{"formula": "W-ended W₂B(001)/Co(0001) interface", "xc": "ML-r2SCAN+rVV10", "film–substrate separation [Å]": 2.09}
{"formula": "La2 Ni2 O5", "sg": "No. 15", "xc": "ML-r2SCAN+U", "maximum phonon gap [cm^-1]": 14}